Approximate values: calculated results with some random noise added.

What does approximate HSE06 give for the dopant segregation energy (interface minus Si bulk) of Be in place of Si at the interface of GaP on Si(001) (1.69×10¹⁴ per cm²)? about -1.2 eV.
The approximate HSE06+SOC value of the change in electron barrier height (ΔΦB,n) for substitutional P on Si site 3 (4 Co and 2 Si neighbors) in layer 1 of the a-Co₀.₅₀Si₀.₅₀/Si interface (sample 1) is -0.1 eV.
In approximate HSE06, the trap level Et − Ev (+2/+1) associated with the N–B complex (N_O–B_Si) in sinoite (Si₂N₂O) is 0.71 eV.
Result for the interface of In₀.₅Ga₀.₅As grown on (001) InP, approximate HSE06 level, conduction band offset of In₀.₅Ga₀.₅As with respect to InP: about -0.42 eV.
Next is mercury in aluminum at 500 K, where approximate r2SCAN puts the Gibbs free energy of grain boundary segregation at about -0.5 eV.
Entry for P4/mmm Ba2Nb5O9(001) on P63/mmc Al5C3N(0001) (remark: this method failed a lab check: a barrier's change between two metals on one substrate): approximate r2SCAN+rVV10 with HSE06 band edges Schottky barrier Φn = 1.54 eV.
Within the approximate r2SCAN+rVV10 with HSE06 band edges approximation, the conduction band offset of PtTeS with respect to MoSe₂ for PtTeS/MoSe₂ bilayer takes the value -1.16 eV.
Q: What is the approximate HSE06 trap depth Ec − Et (-1/-2) for the P–Ag complex (P_Te–Ag_Cd) in cubic CdTe? A: about 0.22 eV.
This section concerns the vacancy–Mg complex (V_O–Mg_Zn) in wurtzite ZnO, whose pairing energy for Fermi energy at the conduction band edge (energy cost of separating the pair) in approximate HSE06 is about -0.29 eV.
Density functional theory with approximate r2SCAN (VASP, relaxed) puts the E_seg relative to the bulk for a substitutional boron impurity at the a-Ti₀.₅₀(Si,Ge)0.50-on-Si₀.₅Ge₀.₅ contact (sample 13, atomic plane 4, Si site 2, first shell of 2 Ge and 2 Si) at about 0.12 eV.
Q: What is the approximate r2SCAN E(Al site, 1st atomic layer of In₀.₅Al₀.₅P) − E(main interface site) for Mn_Al, Mn_Ga or Mn_In at the In₀.₅Al₀.₅P/In₀.₅Ga₀.₅P(001) interface (1.55×10¹⁴ per cm²)? A: 0.1 eV.
In approximate r2SCAN, the strongest segregation energy associated with vanadium in molybdenum at 500 K is -0.02 eV.
Approximate r2SCAN+rVV10 with HSE06 band edges predicts the valence band offset of MgAl₂O₄ with respect to MoSe₂ for the Fd3̄m MgAl₂O₄ (111)/P6₃/mmc MoSe₂ (0001) heterojunction to be about -0.56 eV.
If you need the Schottky barrier Φn for the ZrSi₂/InGaP₂ (001) interface (remark: this method failed a lab check: a barrier's change between two contacts on one III–V crystal; this method failed a lab check: a barrier's change between two nitrides or other such compounds on Si or Ge), approximate r2SCAN with HSE06 band edges gives 1.0 eV.
Approximate r2SCAN+rVV10 predicts the work of adhesion W_adh for rigid separation for monolayer MoTe₂ on a Ti (0001) electrode to be about 1.39 J m⁻².
For the Si–B complex (Si_Hf–B_Si) in hafnon (HfSiO₄) (remark: the host may rearrange around B_Si–Si_Hf(+2)), we find the approximate PBE0 pairing energy for B_Si• + Si_Hf• → (B_Si–Si_Hf)•• (energy cost of separating the pair) to be 0.8 eV.
Entry for Mg migration by the vacancy mechanism in Ag (Fm-3m, fcc, on Ag's site, paired with a vacancy of Ag): approximate r2SCAN monovacancy formation energy = 1.2 eV.
For Bi substituting for As at the In₀.₂₅Ga₀.₇₅As/GaAs(001) heterointerface (0.78×10¹⁴ per cm²), the bulk-to-interface segregation energy ΔE_seg (In₀.₂₅Ga₀.₇₅As bulk reference) at the approximate r2SCAN level of theory is about -0.08 eV.
